crystal & symmetry & system & functional & remark & result \\
\hline
Ti$_2$GeC & P6$_3$/mmc & Ge/Ti site exchange, charge: 0 & ML-r²SCAN & - & formation energy of a close antisite pair 5.2 eV \\
monolayer GaSe on a Nb (110) electrode & - & - & ML-r²SCAN+rVV10 & - & work of separation without relaxation 3.7 J m-2 \\
rubidium indium gallium sulfide (Rb$_2$InGaS$_4$) & P2$_1$/c & - & ML-r²SCAN & - & static dielectric constant 9 \\
Mo (110) on Mg-terminated cubic perovskite-structured KMgF$_3$ (001) & - & - & ML-r²SCAN+rVV10 with HSE06 band edges & - & Schottky barrier height for electrons 4.0 eV \\
triclinic BaSrP₄S & P1, no. 1 & - & ML-r²SCAN+rVV10 & - & estimated electronic band gap 1.1 eV \\
Bi2VMn3 & P-3m1 & - & ML-r²SCAN & - & bare plasma frequency ω$_{pl}$ 3.2 eV \\
Ni3Si on AlGaSb2(001) & - & - & ML-r²SCAN & - & interfacial energy γ 1.0 J m-2 \\
lithium holmium nickel arsenide (LiHo$_7$Ni$_7$As$_7$) & Cm & - & ML-r²SCAN & - & bulk resistivity at room temperature 78 μΩ·cm \\
rhombohedral BiAlO$_3$ (11$\bar{2}$0) with a L12 VRh$_3$ (110) overlayer & - & - & ML-r²SCAN+rVV10 & this method failed a lab check & W$_{sep}$ 3.1 J m-2 \\
strontium beryllium antimonide (SrBe$_2$Sb$_2$) & P$\bar{3}$m1 & C substituting for Sb (C$_{Sb}$) & ML-r²SCAN+rVV10 with HSE06 band edges & further charges may be stable & E(0/-) - E$_{VBM}$ 0.0 eV \\
monoclinic Bi$_2$Se$_3$O$_{10}$ (110) covered by α-Al (100) & - & - & ML-r²SCAN+rVV10 with HSE06 band edges & this method failed a lab check & Schottky barrier height for electrons 1.2 eV \\
Cs$_3$NpO$_2$Cl$_4$ & C2/c & - & ML-r²SCAN+rVV10 & - & incompressibility 20 GPa \\
orthorhombic SiS$_2$ (010)/rhombohedral YOF (0001) interface & - & - & ML-r²SCAN+rVV10 with HSE06 band edges & - & valence-band edge of SiS$_2$ above that of YOF 0.5 eV \\
barium chromium oxide (BaCrO$_4$) & I4$_1$/a & - & ML-r²SCAN+U & - & ion-clamped dielectric constant 3.5 \\
Cd (0001) on Ca-terminated orthorhombic perovskite-structured CaSnO$_3$ (010) & - & - & ML-r²SCAN+rVV10 with HSE06 band edges & - & Schottky barrier height for electrons 0.7 eV \\
zinc nickel selenide (ZnNiSe$_2$) & Pmm2 & (012)-oriented surface & ML-RPBE & - & DFT (RPBE) adsorption energy for N* 2.1 eV \\